Estimated by a model fitted to DFT

ML-r²SCAN+rVV10 predicts that the rhombohedral Y2C (10-14)/orthorhombic MoP2 (010) interface has a W_sep of 2.14 J m-2.

ML-r²SCAN+rVV10 gives the orthorhombic Cu2GeTe3 (101)/TiAl3-type NbGa3 (101) interface a W_sep of 1.64 J m-2.

ML-r²SCAN+rVV10 predicts that Pm-3m ZrRh3(100) on Pm-3n Mo3Ge(100) has a W_sep of 5.13 J m-2.

ML-r²SCAN+rVV10 predicts that Ta (110) on Zr-terminated ZrB2 (0001) (remark: this method has passed no lab check, and failed one on pairs that react) has a W_sep of 4.6 J m-2.

ML-r²SCAN+rVV10 gives R3m NiS(10-11) on Fd-3m LiZn(111) a W_sep of 1.82 J m-2.

ML-r²SCAN+rVV10 gives R-3m SrZrN2(10-14) on R-3m NaRhO2(10-14) a W_sep of 1.14 J m-2.

ML-r²SCAN+rVV10 gives the hexagonal LaCu2 (10-11)/β-MoTe2 (001) interface a W_sep of 1.2 J m-2.

ML-r²SCAN+rVV10 gives the cubic LaPt2 (100)/cubic Laves phase YRh2 (100) interface a W_sep of 4.3 J m-2.

ML-r²SCAN+rVV10 gives P63/mmc Ta2AlC(0001) on C2/m AlNbO4(001) (remark: this method failed a lab check: work of separation) a W_sep of 2.28 J m-2.

ML-r²SCAN+rVV10 gives the tetragonal Ta2B (001)/orthorhombic CaSnO3 (010) interface (remark: this method failed a lab check: work of separation) a W_sep of 4.11 J m-2.

ML-r²SCAN+rVV10 predicts that Pm-3m CoAl(110) on P63/mmc Ti2AlN(0001) has a W_sep of 4.92 J m-2.

ML-r²SCAN+rVV10 predicts that Pmmn Cu3Al(001) on Pm-3m ScAl3(100) has a W_sep of 2.77 J m-2.